* WRh3 on In2AsP(110): ML-r2SCAN interface energy 0.52 J/m²
* Ge(110) contacted by ScH₂: ML-r2SCAN interface energy 0.65 J/m²
* Ga₂AsP(001) contacted by NbSi₂: ML-r2SCAN interface energy 1.44 J/m²
* N-terminated diamond(111) contacted by ZrSi: ML-r2SCAN interface energy 4.11 J/m²
* 3C-SiC(001) contacted by NbPtSi: ML-r2SCAN interface energy 1.83 J/m²
* O-terminated diamond(111) contacted by PdSi: ML-r2SCAN interface energy -4.21 J/m²
* CdS(101̄0) contacted by LaCu₂: ML-r2SCAN interface energy -1.94 J/m²
* ZrPt3 on BAs(001): ML-r2SCAN interface energy 1.08 J/m²